Estimates for ideal, clean interfaces

compound	method	remark	W$_{sep}$ [J/m^2]
AlSb(110) (F$\bar{4}$3m) with a ZrB$_{12}$(110) (Fm$\bar{3}$m) overlayer	ML-predicted r²SCAN+rVV10	this method failed a lab check: work of separation	1.88
PbTiO$_3$(100) (P4mm) with a SrZn$_2$P$_2$(10$\bar{1}$1) (P$\bar{3}$m1) overlayer	ML-predicted r²SCAN+rVV10	-	1.16
LaGa$_2$(10$\bar{1}$2) (P6/mmm) with a Ta(110) (Im$\bar{3}$m) overlayer	ML-predicted r²SCAN+rVV10	-	2.84
P21/c Ba2Bi2O5(100) on Fm-3m KCl(110)	ML-predicted r²SCAN+rVV10	-	0.46
TaNi$_3$(010) (Pmmn) with a Nb$_4$O$_5$(101) (P4$_2$/nmc) overlayer	ML-predicted r²SCAN+rVV10	-	3.28
PtSi(011) (Pnma) with a Hf$_3$Si$_2$(100) (P4/mbm) overlayer	ML-predicted r²SCAN+rVV10	-	3.55
ZnSb(010) (Pbca) with a FePd(101) (P4/mmm) overlayer	ML-predicted r²SCAN+rVV10	this method failed a lab check: work of separation	1.88
Ta$_2$Se$_3$(10$\bar{1}$) (P2$_1$/m) with a Mo(100) (Im$\bar{3}$m) overlayer	ML-predicted r²SCAN+rVV10	-	2.12